Estimates, from a fitted model

For each compound: ML-estimated band gap E_g [eV]; ML-estimated shear modulus [GPa]; ML-estimated indentation hardness [GPa]
Ga6SbP5 1.8 49.8 7.9
LaY0.97Sm0.03S3 2.2 33.7 2.92
KYbO2 [R-3m] 4.4 49.3 4.98
KDyCdTe3 1.8 13.2 1.18
KLu2Cu3Se5 1.7 26.4 2.17
BeZnS1.5O0.5 4.1 51 4.92
Y0.97N0.03Cl3 6.0 9.7 1.10
Ni0.95Ba0.05Ga2Cl8 3.7 7.9 1.34
Er7S6Br9 3.9 15.0 1.58
GaSb0.08As0.92 [F-43m] 1.2 44.7 6.4
Cd0.61In0.39Sb0.8Te0.2 0.39 17.6 1.86
Na2Sb4TeSe6 1.0 13.7 0.64
Si4Pb2O9F2 [C2/m] 5.0 43.1 6.0
Ba7Al2Sn3Te4Se12 1.6 16.7 2.30
Cd0.7Mn0.3O 2.1 51 4.73
RbBaCO3F 6.2 18.9 2.18
LiScSe2 2.2 30.9 2.30
ordered Al0.5In0.5TlTe2 1.0 13.9 1.03
tellurium(II) chloride (TeCl2) 2.3 8.3 0.91
Ga2Bi3S7I 1.6 17.8 1.42
Ni0.4Zn0.6I2 2.5 8.5 1.08
Ba3S4 2.6 19.3 1.91
NaGe2As3 1.2 15.8 3.09
PtSb1.92Si0.08 0.23 60 7.0
Hf0.09Zr0.91S2 1.8 25.4 2.54
Lu0.85Tb0.15VO4 3.7 54 7.3
Ca2Ge0.75Pb0.25O4 3.9 44.1 5.6
Mg3AgPS6 3.1 20.2 2.75
Rb2Na3ScO4 3.9 25.0 2.59
PrCd3Ge3P7 1.3 34.6 6.1
In0.97Ga0.03As 0.43 28.9 3.84
Ti0.95V0.05O2 3.1 91 8.0